ML-r²SCAN predicts that monoclinic Y3Rh7Ga4 (space group #12) has a cohesive energy (E_coh) of 5.25 eV per atom.

ML-r²SCAN gives Eu3MgHf2Al6 (space group C2/m) a cohesive energy (E_coh) of 3.88 eV per atom.

ML-r²SCAN predicts that triclinic ThNb2Cu3O10 (space group #1) has a cohesive energy (E_coh) of 6.00 eV per atom.

ML-r²SCAN predicts that tetragonal SrLa2Y2Ni2 (space group #83) has a cohesive energy (E_coh) of 4.00 eV per atom.

ML-r²SCAN gives Ca2ScSn3 (space group Cmmm) a cohesive energy (E_coh) of 3.64 eV per atom.

ML-r²SCAN gives rhombohedral Cr3BiO8 (space group #161) a cohesive energy (E_coh) of 4.85 eV per atom.

ML-r²SCAN gives Ru2Co6In (space group Fm-3m) a cohesive energy (E_coh) of 4.58 eV per atom.

ML-r²SCAN predicts that monoclinic Ba5SrGa6Os2Pt2 (space group #12) has a cohesive energy (E_coh) of 4.08 eV per atom.

ML-r²SCAN gives tetragonal Li2Ag3Zn2CrF12 (space group #88) a cohesive energy (E_coh) of 3.81 eV per atom.

ML-r2SCAN+rVV10 predicts that monoclinic CsRbSnS3 (space group #12) has a cohesive energy (E_coh) of 3.52 eV per atom.

ML-r²SCAN gives tetragonal LaNi2RuC (space group #123) a cohesive energy (E_coh) of 5.61 eV per atom.

ML-r2SCAN+rVV10 gives monoclinic CoP3Ir2Se9S3 (space group #12) a cohesive energy (E_coh) of 3.83 eV per atom.

ML-r2SCAN+rVV10 predicts that cubic FrBI4 (space group #216) has a cohesive energy (E_coh) of 2.77 eV per atom.

ML-r2SCAN+rVV10 predicts that trigonal Sr6N3HI2 (space group #164) has a cohesive energy (E_coh) of 3.76 eV per atom.

ML-r²SCAN gives monoclinic Li15Si2Ge2 (space group #8) a cohesive energy (E_coh) of 2.42 eV per atom.

ML-r2SCAN+rVV10 gives Al3AsP8 (space group Pnma) a cohesive energy (E_coh) of 3.88 eV per atom.

ML-r²SCAN gives orthorhombic YIrAl3 (space group #62) a cohesive energy (E_coh) of 5.21 eV per atom.

ML-r²SCAN gives orthorhombic V2GeB3 (space group #51) a cohesive energy (E_coh) of 5.88 eV per atom.

ML-r²SCAN gives cubic HfNi4Cu (space group #216) a cohesive energy (E_coh) of 5.14 eV per atom.

ML-r²SCAN gives triclinic Sr2MgZnTe4 (space group #1) a cohesive energy (E_coh) of 3.31 eV per atom.

ML-r2SCAN+rVV10 gives rhombohedral Mn6Ni6Sn3Ir7 (space group #166) a cohesive energy (E_coh) of 5.43 eV per atom.

ML-r²SCAN gives trigonal Sc2TaC2Sb (space group #164) a cohesive energy (E_coh) of 6.45 eV per atom.

ML-r²SCAN predicts that cubic HfPdBi (space group #216) has a cohesive energy (E_coh) of 4.53 eV per atom.

ML-r2SCAN+rVV10 gives hexagonal RbB4CN3 (space group #187) a cohesive energy (E_coh) of 6.40 eV per atom.